Surrogate-model predictions

crystal, method, remark, work of separation [J/m²]
Sc(0001)/fluorite-structured NiSi2(111) stack, ML-r2SCAN+rVV10, "this method has passed no lab check, and failed one on pairs that react", 3.45
tetragonal FePd(001)/orthorhombic Ti6Ge5(010) interface, ML-r2SCAN+rVV10, -, 4.19
Au(001) on VSi2(0001) (C40 structure), ML-r2SCAN+rVV10, "this method has passed no lab check, and failed one on pairs that react", 2.62
α-V2C(110)/CsCl-type LiTl(100) interface, ML-r2SCAN+rVV10, -, 2.57